Neither calculated nor measured, every value below is a machine-learned model's estimate of what the named method would find. Some random noise has been added.

The estimated DFT-HSE06 result for the binding energy Eb (energy released on pairing) for neutral pair from neutral constituents of the Co_Zn–Ni_i center in zinc monoselenide is 1.6 eV.
In the case of Zr on La's site next to interstitial Hf in rhombohedral LaAlO3 (R-3c), the pairing energy (neutral defects, positive means attraction) from estimated DFT-HSE06 is 3.7 eV.
We consider a defect pair of a Hf atom occupying a Ti lattice site and a N atom occupying an O lattice site (Hf(Ti)–N(O)) in rutile (TiO2), for which the estimated DFT-HSE06 association energy for neutral defects (energy cost of separating the pair) is 0.0 eV.
Estimated DFT-HSE06 association energy (neutral defects, energy cost of separating the pair) for the Bi_{B}-H_{N} associate in h-boron nitride (P63/mmc): 7.3 eV.
Property: complex binding energy for neutral defects (energy cost of separating the pair); system: the La-Mo pair (La_In–Mo_i) in bixbyite indium oxide; estimated DFT-HSE06 value: 0.5 eV.
The pairing energy for neutral defects (positive = bound) obtained with estimated DFT-HSE06 for a Pt–vacancy defect pair (Pt_{Ti}–V_{Sr}) in antiferrodistortive SrTiO3 is about -0.36 eV.
For the association energy for neutral defects (positive = bound) of a defect pair of N replacing O and Ba replacing Ti in tetragonal strontium titanium trioxide, estimated DFT-HSE06 yields 1.1 eV.
Estimated DFT-HSE06 binding energy (positive if they attract) (between neutral defects) for the Nb_Ti–Cuᵢ complex in rutile (titanium dioxide): 0.4 eV.
Modelling a Ta interstitial defect paired with Sr-site Fe in tetragonal TiSrO3 with estimated DFT-HSE06, one finds that the pair binding energy (neutral defects, energy released on pairing) is about 5.4 eV.
Property: binding energy (positive if they attract) (between neutral defects); system: a pair made of a silicon substitutional on oxygen and a tungsten substitutional on beryllium (Si<sub>O</sub>–W<sub>Be</sub>) in wurtzite BeO (P6<sub>3</sub>mc, #186); estimated DFT-HSE06 value: about 5.71 eV.
Q: What is the estimated DFT-HSE06 binding energy E_b for neutral defects (positive if bound) for interstitial Sc next to interstitial vanadium in cubic Sc2O3 (Ia-3)? A: -0.1 eV.
We consider the complex formed by a niobium substitutional on boron and a nitrogen substitutional on arsenic (Nb_B–N_As) in zinc-blende BAs, for which the estimated DFT-HSE06 binding energy (neutral defects, positive = bound) is 3.1 eV.
The estimated DFT-HSE06 prediction for the binding energy of the complex (positive means attraction) for neutral defects of As on O's site next to interstitial Ag in HfSiO4 (I41/amd) is about 4.6 eV.
Within the estimated DFT-HSE06 approximation, the binding energy (positive if they attract) (between neutral defects) for Zn at the Zr position complexed with S at an interstitial site in monoclinic ZrO2 (P2_1/c) takes the value 3.10 eV.
The value we adopt for the estimated DFT-HSE06 binding energy (positive if they attract) (between neutral defects) of a Zn interstitial defect complexed with a Mn interstitial defect in C-type yttrium sesquioxide is 1.1 eV.
The short answer is that the estimated DFT-HSE06 binding energy of the complex (neutral pair from neutral constituents, isolated defects minus complex) for the complex formed by an Au substitutional on Y and a Cl interstitial defect in C-type Y2O3 is 0.9 eV.
